Machine-learning estimates, not calculations

At the estimated r2SCAN+rVV10 level, zircon-structured HfSiO4(100) with a NiAl(110) overlayer (remark: this method failed a lab check: a work of adhesion's change between two substrates) shows an ideal work of separation of 0.82 J m⁻².

At the estimated r2SCAN+rVV10 level, the L12 TmIn3(110)/orthorhombic BaPd(010) interface shows an ideal work of separation of 1.45 J m⁻².

According to estimated r2SCAN+rVV10, P41212 TeO2(110) on R-3m SmSI(0001) has an ideal work of separation of 0.2 J m⁻².

At the estimated r2SCAN+rVV10 level, Be(0001) on LaPO4(001) (monazite structure) (remark: this method failed a lab check: a work of adhesion's change between two substrates) shows an ideal work of separation of 0.66 J m⁻².

According to estimated r2SCAN+rVV10, the cubic CsHgF3(100)/orthorhombic YF3(010) interface has an ideal work of separation of 0.52 J m⁻².

At the estimated r2SCAN+rVV10 level, MnP-structured PtSi(011) with a Ca(111) overlayer (remark: this method has passed no lab check, and failed one on pairs that react) shows an ideal work of separation of 2.64 J m⁻².

At the estimated r2SCAN+rVV10 level, the cubic YZn(110)/body-centered cubic Li(110) interface shows an ideal work of separation of 1.52 J m⁻².

According to estimated r2SCAN+rVV10, the tetragonal YSi2(001)/cubic ZrMo2(111) interface has an ideal work of separation of 4.29 J m⁻².